These calculated values have been blurred a little, so none is exact

Formula & Symmetry & System & Functional & Result \\
\hline
β-Ga2O3 & - & Ti-on-Ga substitution paired with Hf on the Ga sublattice at nearest-neighbour distance & approximate HSE06 & binding energy of the neutral pair 0.53 eV \\
4H-SiC & - & B on Si's site next to interstitial C & approximate HSE06 & pair binding energy (B_Si(-1) + C_i(+1) → B_Si–C_i(0)) 2.36 eV \\
α-Al2O3 & - & N occupying one O site and Zr occupying one Al site on neighbouring sites & approximate HSE06 & reaction energy gain for N_O(-1) + Zr_Al(-1) → N_O–Zr_Al(-2) -0.32 eV \\
m-HfO2 & - & F on O's site next to In on Hf's site & approximate HSE06 & energy released by the reaction F_O(+1) + In_Hf(0) → F_O–In_Hf(+1) 0.21 eV \\
diamond cubic Si & Fd-3m & interstitial C beside N replacing a Si atom & approximate HSE06 & equilibrium binding energy at the valence band's top 2.71 eV \\